TiSn3O8 (space group Immm), F on O's site, in the growth that favours it most | ML-r2SCAN with HSE06 band edges (remark: further charges may be stable) | defect formation energy E^f for a mid-gap Fermi level -0.75 eV
Ca$_{3}$Al$_{2}$Ge$_{3}$O$_{12}$ garnet, hydrogen in an interstitial position | an ML model of the study of a defect (r2SCAN, against HSE06's band edges) (remark: further charges may be stable) | defect formation energy (DFE) with E$_{F}$ at the center of the band gap, under defect-favoring growth conditions 0.91 eV
CaZnGe$_{2}$O$_{6}$ (space group C2/c, #15), calcium vacancy defect, under the most favorable growth conditions for the defect | ML-r2SCAN with HSE06 band edges (remark: further charges may be stable) | defect formation energy E^f for a mid-gap Fermi level 2.26 eV
Ca$_{3}$MgSe$_{4}$ (space group P4/mmm, #123), lithium on the magnesium site, under the most favorable growth conditions for the defect | ML-r2SCAN+rVV10 with HSE06 band edges (remark: further charges may be stable) | defect formation energy E^f for a mid-gap Fermi level -0.45 eV
MgHgZn$_{2}$Se$_{4}$ (space group I$\bar{4}$2m, #121), nickel in an interstitial position, under the most favorable growth conditions for the defect | ML-r2SCAN+rVV10 with HSE06 band edges (remark: further charges may be stable) | defect formation energy E^f for a mid-gap Fermi level 1.57 eV
Cu2CdSnSe3S (space group Cm), In on Cd's site, in the growth that favours it most | ML-r2SCAN with HSE06 band edges (remark: further charges may be stable) | defect formation energy E^f for a mid-gap Fermi level 0.07 eV
Sr2CaO3 (space group P-3m1), Cl on O's site, in the growth that favours it most | ML-r2SCAN with HSE06 band edges (remark: further charges may be stable) | defect formation energy E^f for a mid-gap Fermi level -0.02 eV
CaMn$_{10}$Mo$_{9}$O$_{32}$ (space group R3, #146), vanadium on the molybdenum site | an ML model of the study of a defect (r2SCAN, against HSE06's band edges) (remark: further charges may be stable) | defect formation energy (DFE) with E$_{F}$ at the center of the band gap, under defect-favoring growth conditions 0.41 eV
Zn$_{2}$TeSe (space group P3m1, #156), lithium on the zinc site, under the most favorable growth conditions for the defect | ML-r2SCAN+rVV10 with HSE06 band edges (remark: further charges may be stable) | defect formation energy E^f for a mid-gap Fermi level -0.13 eV
LaLuBi4Se2O13 (space group C2/c), Bi on Se's site, in the growth that favours it most | ML-r2SCAN+rVV10 with HSE06 band edges (remark: further charges may be stable) | defect formation energy E^f for a mid-gap Fermi level 0.65 eV
YAgTe$_{2}$ (space group P$\bar{4}$2$_{1}$m, #113), magnesium on the yttrium site, under the most favorable growth conditions for the defect | ML-r2SCAN+rVV10 with HSE06 band edges (remark: further charges may be stable) | defect formation energy E^f for a mid-gap Fermi level 0.01 eV
GaP (space group F$\bar{4}$3m, #216), boron on the phosphorus site, under the most favorable growth conditions for the defect | ML-r2SCAN+rVV10 with HSE06 band edges (remark: further charges may be stable) | defect formation energy E^f for a mid-gap Fermi level 1.87 eV
Ba6SrZr(BO3)6 (space group R-3), Bi on Zr's site, in the growth that favours it most | ML-r2SCAN with HSE06 band edges (remark: further charges may be stable) | defect formation energy E^f for a mid-gap Fermi level -0.75 eV
HoAgSe$_{2}$ (space group P2$_{1}$2$_{1}$2$_{1}$, #19), silver vacancy defect, under the most favorable growth conditions for the defect | ML-r2SCAN with HSE06 band edges (remark: further charges may be stable) | defect formation energy E^f for a mid-gap Fermi level -0.34 eV
BSe (space group R$\bar{3}$m, #166), boron antisite on the selenium site, under the most favorable growth conditions for the defect | ML-r2SCAN+rVV10 with HSE06 band edges (remark: further charges may be stable) | defect formation energy E^f for a mid-gap Fermi level 2.15 eV
CaB$_{4}$S$_{7}$ (space group Pmn2$_{1}$, #31), hydrogen in an interstitial position, under the most favorable growth conditions for the defect | ML-r2SCAN with HSE06 band edges (remark: further charges may be stable) | defect formation energy E^f for a mid-gap Fermi level 1.76 eV